Rough figures, taken from calculations and perturbed at random.

If approximate r2SCAN meta-GGA is used for H(i) diffusion in ordered ferroelectric Hf0.5Zr0.5O2 (singly negative), the resulting upper-bound migration barrier for 3D percolation is 1.82 eV.
The short answer is that the approximate r2SCAN+rVV10 with HSE06 band edges conduction-band offset (MoSe2 minus HfS2) for the 2D heterostructure MoSe2/HfS2 is 1.23 eV.
Using approximate HSE06 hybrid DFT, we find that the E(impurity at interface) − E(impurity in bulk Ge) for N substituting for Ge or Si at the interface of Ge grown on Si0.25Ge0.75(001) (1.59 × 10¹⁴ atoms per square centimeter) (remark: another sort of site lies lower; the alloy is an ordered stand-in) is about -0.2 eV.
Turning to C on Si's site next to N on O's site in α-quartz SiO2 (P3221) (remark: C_Si–N_O(+2) has rearranged away from the named sites; the host may rearrange around C_Si–N_O(+1)), the approximate HSE06 hybrid DFT trap level E_t − E_v (+2/+1) amounts to about 1.02 eV.
